The following values are all machine-learning estimates of the named functional's results, rather than calculations or measurements. Some random noise has been added.

Method: ML-predicted HSE06; property: defect-pair binding energy (all species neutral, positive for attraction); structure: the first-neighbour pair formed by Al at an interstitial site and a single Sc atom replacing Si in SiO2 (P3221); value: about 7.9 eV.
Result for the B-on-Ga substitution immediately neighbouring Fe at an interstitial site in wurtzite GaN (remark: all defects neutral), ML-predicted HSE06 level, pair binding energy: about 2.20 eV.
ML-predicted HSE06 | the Cl interstitial immediately neighbouring a single Cu interstitial in rutile GeO2 | binding energy (neutral pair relative to its separate neutral parts, positive if bound) | 2.12 eV
We report the ML-predicted HSE06 pair binding energy (energy of the isolated neutral defects minus that of the neutral pair) for an extra Mo atom between lattice sites adjacent to the Cr-on-La substitution in hexagonal La2O3 as 3.6 eV.
